trigonal Ge3TeS2 (P3m1), V_Te / ML-DD-RSH-CAM (remark: further charges may be stable) / transition level above valence band (0/-1): 0.18 eV
Ru7B3(0001) (P63mc) on a LaOS(110) (Cmce) substrate / ML-r2SCAN+rVV10 (remark: this method failed a lab check) / work of separation: 2.10 J/m²
orthorhombic AlNd8B7O24 (Pnma) / ML-r2SCAN+rVV10 / formation energy: -3.39 eV per atom
C14H13NO3S (P-1), Pb on C's site, in the growth that favours it most / ML-r2SCAN with HSE06 band edges (remark: further charges may be stable) / formation energy with Fermi level in mid gap: 2.51 eV
glassy Se0.49S0.45Ge0.06 / ML-r2SCAN+rVV10 (remark: a learned potential made the glass) / density: 3.24 g/cm³
InGaP (43.75% In)/In0.25Al0.5Ga0.25As0.875P0.125 on AlP0.875Sb0.125(110) / ML-HSE06 + SOC (remark: this method failed a lab check) / electron barrier from the first layer into the second: -0.16 eV
monoclinic NbBeGe4 (Cm) / ML-r2SCAN+rVV10 / plasma frequency: 4.10 eV
AlGaAs (12.5% Al)/InAs on GaAs(001) / ML-HSE06 + SOC (remark: this method failed a lab check) / electron barrier from the first layer into the second: -0.67 eV
glassy Se0.52Sb0.18Ge0.16Sn0.14 / ML-r2SCAN (remark: a learned potential made the glass) / static dielectric constant: 28.9
orthorhombic Si3S (Cmcm) / ML-r2SCAN / resistivity at 300 K: 43.3 μΩ cm
Hf9Mg3ZnNi5Pd3 (I4mm) / ML-r2SCAN / estimated band gap: 0.00 eV
rhombohedral Al10MnO16 (R3m), Mn_Al, at the chemical potential limit most favorable to the defect / ML-r2SCAN with HSE06 band edges (remark: further charges may be stable) / formation energy with Fermi level in mid gap: 0.03 eV
tetragonal La2GeWO8 (110) (I-4), from the bulk band edges / ML-HSE06 / ionization potential: 7.57 eV
triclinic Zn8Ag6O11 (-111) (P-1) / ML-r2SCAN / surface energy: 0.76 J/m²
trigonal InCuHgTeAu3 (P3m1) / ML-HSE06 / estimated band gap: 0.00 eV
LaC2/ZnS(110) metal-semiconductor junction / ML-r2SCAN / interface energy: -1.09 J/m²
Ni5PtP (P4/mmm), (112) surface / ML-r2SCAN / work function: 5.03 eV
amorphous Ga86B14 at 2.298 g/cm³ / ML-r2SCAN+rVV10 (remark: a learned potential made the glass) / formation energy: 0.19 eV/atom
C9H7NaO7 (P1), I on O's site / ML-HSE06 (remark: further charges may be stable) / transition level above valence band (+1/0): 2.48 eV
CaAgSb (P63/mmc), (10-11) surface / ML-r2SCAN+rVV10 / surface energy: 0.82 J/m²
SnO2(101) (rutile type) covered by CuAu(101) / ML-r2SCAN+rVV10 (remark: this method failed a lab check) / work of separation: 1.44 J/m²
NiP on diamond(001) / ML-r2SCAN with HSE06 band edges (remark: this method failed a lab check) / electron barrier: 4.44 eV
hexagonal Sc3Te4Ru2Se (10-10) (P-6m2) / an ML model of the study of adsorption in HSE06+D4 (starting from r2SCAN's structures) / adsorption energy of H by HSE06+D4: -0.86 eV
glassy Ge0.58Hf0.31Ga0.11O1.95 / ML-r2SCAN+rVV10 (remark: a learned potential made the glass) / Young's modulus: 82 GPa
tetragonal Ni7GeSb2 (001) (I4/mmm) / ML-r2SCAN / surface energy: 1.10 J/m²
amorphous Ge33S65Zr2 / ML-r2SCAN+rVV10 (remark: a learned potential made the glass) / Young's modulus: 16.3 GPa
Y3Li2Ru (Cmmm) / ML-r2SCAN / shear modulus: 21.8 GPa
amorphous Zr77Ni13Mo10 oxide / ML-r2SCAN (remark: a learned potential made the glass) / static dielectric constant: 22.2
tetragonal TiPt4Se2Ga (P4/mmm) / ML-r2SCAN / estimated band gap: 0.00 eV
cubic Rh3Ir3Sm7Ac7 (Fd-3m) / ML-PBEsol / formation energy: -0.50 eV per atom
amorphous As46Ge13Se41 / ML-r2SCAN with HSE06's shift (remark: a learned potential made the glass; this method failed a lab check) / estimated Tauc gap: 1.29 eV
triclinic Tl3Si2Ge4B3O18 (P-1) / ML-r2SCAN / bulk modulus: 47.3 GPa